Estimated by a model fitted to DFT

{"compound": "baddeleyite (ZrO2)", "system": "As on O's site next to Ta on Zr's site", "method": "estimated HSE06", "remark": "shallow levels aren't counted", "E(+2/0) − E_VBM [eV]": 2.2}
{"compound": "m-HfO2", "system": "Lu_Hf-Be_i pair", "method": "ML-predicted HSE06", "remark": "shallow levels aren't counted", "+1/-1 ionization level above the VBM [eV]": 4.59}
{"compound": "θ-Al2O3", "space_group": "C2/m", "system": "Cu_i interstitial paired with interstitial F", "method": "surrogate HSE06", "remark": "shallow levels aren't counted", "thermodynamic 0/-2 level above the valence band [eV]": 6.41}
{"compound": "β-Ga2O3", "system": "zinc at a gallium site beside potassium substituting for gallium", "method": "estimated HSE06", "remark": "shallow levels aren't counted", "transition level above valence band (0/-1) [eV]": 1.24}
{"compound": "β-Si3N4", "system": "Re on the Si sublattice with the Zr-on-Si substitution as its nearest neighbour", "method": "ML-HSE06", "remark": "shallow levels aren't counted", "transition level for -2/-3 relative to the VBM [eV]": 5.46}
{"compound": "4H-SiC", "space_group": "P63mc", "system": "Ru on the Si site next to a N interstitial", "method": "surrogate HSE06", "remark": "shallow levels aren't counted", "transition level above valence band (+2/+1) [eV]": 0.1}
{"compound": "HfZrO4", "space_group": "Pc", "system": "extra, interstitial K atom beside interstitial H, an ordered alloy", "method": "ML-estimated HSE06", "remark": "shallow levels aren't counted", "ε(+2/0) − E_V [eV]": 3.75}
{"compound": "wurtzite GaN", "system": "nearest-neighbour pair of the N_i defect and Sc occupying one Ga site", "method": "surrogate HSE06", "remark": "shallow levels aren't counted", "transition level above valence band (0/-1) [eV]": 2.44}